Estimated by a model fitted to DFT

formula; theory; ideal work of separation [J m-2]
C15 YPt2(100) deposited on orthorhombic ZrGe2(010); ML-estimated r2SCAN+rVV10; 3.34
C15 ScNi2(111) deposited on tetragonal TaO2(100); ML-estimated r2SCAN+rVV10; 2.61